crystal & method & remark & valence offset (film less substrate) [eV] \\
\hline
disilicon dinitride oxide (010)/InGaP$_{2}$(112) [zincblende (110)] interface & ML-r2SCAN+rVV10 with HSE06 band edges & - & -1.61 \\
AlGaAs$_{2}$(100) [zincblende (110)]/rhombohedral molybdenum disulfide (0001) interface & ML-r2SCAN+rVV10 with HSE06 band edges & - & 0.22 \\
zinc tungstate (010)/zinc oxide (10-10) interface & ML-r2SCAN+rVV10 with HSE06 band edges & - & -1.25 \\
I41/amd Mg2NF(001) on Fm-3m Mg2Si(110) & ML-r2SCAN+rVV10 with HSE06 band edges & - & -2.04 \\
zinc oxide (10-10)/arsenic telluride (100) interface & ML-r2SCAN+rVV10 with HSE06 band edges & - & -1.44 \\
cubic germanium telluride (100)/thorium dioxide (111) interface & ML-r2SCAN+rVV10 with HSE06 band edges & - & 3.39 \\
Ca$_{4}$P$_{2}$O(001)/indium arsenide (100) interface & ML-r2SCAN+rVV10 with HSE06 band edges & - & -0.54 \\
I41/a BaWO4(101) on Pnma SrHfO3(010) & ML-r2SCAN+rVV10 with HSE06 band edges & - & -1.32 \\
Pnma BiCuS2(001) on P42/mnm SnO2(100) & ML-r2SCAN+rVV10 with HSE06 band edges & - & 2.59 \\
Cmcm Ta3N5(001) on F-43m GaAs(100), fit 2 & ML-r2SCAN+rVV10 with HSE06 band edges & - & -1.58 \\
trigonal silica(01-11)/copper(I) chloride (110) interface & ML-r2SCAN+rVV10 with HSE06 band edges & - & -3.43 \\
Fm-3m LiF(100) on I4/mmm Bi2O2Se(101), fit 3 & ML-r2SCAN+rVV10 with HSE06 band edges & - & -4.71 \\
R-3 MgPdF6(01-12) on Pnma LaYO3(100) & ML-r2SCAN+rVV10 with HSE06 band edges & - & -2.40 \\
palladium diselenide (001)/Ca$_{4}$P$_{2}$O(001) interface & ML-r2SCAN+rVV10 with HSE06 band edges & - & 0.16 \\
sodium sulfide (110)/BaHfN$_{2}$(001) interface & ML-r2SCAN+rVV10 with HSE06 band edges & - & -1.81 \\
Fm-3m BaO(100) on P-3m1 HfS2(0001) & ML-r2SCAN+rVV10 with HSE06 band edges & - & 0.89 \\
trigonal silica(10-10)/indium antimonide (110) interface & ML-r2SCAN+rVV10 with HSE06 band edges & - & -4.02 \\
silver phosphate (110)/barium stannate (100) interface & ML-r2SCAN+rVV10 with HSE06 band edges & - & 0.81 \\
calcium orthogermanate (100)/indium phosphide (110) interface & ML-r2SCAN+rVV10 with HSE06 band edges & - & -2.08 \\
neodymium oxyselenide (01-11)/copper indium telluride (001) interface, fit 2 & ML-r2SCAN+rVV10 with HSE06 band edges & 4f levels left out & -0.40 \\
La$_{3}$TaO$_{7}$(001)/Ba$_{2}$PdF$_{6}$(100) interface & ML-r2SCAN+rVV10 with HSE06 band edges & - & 0.90 \\
nickel fluoride (101)/rhombohedral indium monoselenide (0001) interface & ML-r2SCAN+rVV10 with HSE06 band edges & - & -2.66 \\
silicon(100)/yttrium fluoride (101) interface & ML-r2SCAN+rVV10 with HSE06 band edges & - & 6.65 \\
Fd-3m ZnGa2O4(110) on F-43m InP(100) & ML-r2SCAN+rVV10 with HSE06 band edges & - & -2.57 \\
calcium titanate (010)/LiRhO$_{2}$(10-14) interface & ML-r2SCAN+rVV10 with HSE06 band edges & - & -1.46 \\
potassium chloride (100)/indium phosphide (111)B interface & ML-r2SCAN+rVV10 with HSE06 band edges & - & -3.09 \\
ruthenium ditelluride (110)/iron diselenide (010) interface & ML-r2SCAN+rVV10 with HSE06 band edges & - & -0.34 \\
I41/amd TiO2(112) on I41/amd TiO2(101) & ML-r2SCAN+rVV10 with HSE06 band edges & - & 0.13 \\
LaOS(110)/germanium selenide (001) interface & ML-r2SCAN+rVV10 with HSE06 band edges & - & 0.08 \\
Fm-3m CaS(100) on P42/mnm SnO2(110) & ML-r2SCAN+rVV10 with HSE06 band edges & - & 2.29 \\
aluminum arsenide (110)/ErAuSn(110) interface & ML-r2SCAN+rVV10 with HSE06 band edges & 4f levels left out & -1.32 \\
rhombohedral alumina(11-23)/Ga$_{2}$AsP(100) [zincblende (110)] interface, fit 2 & ML-r2SCAN+rVV10 with HSE06 band edges & - & -3.37 \\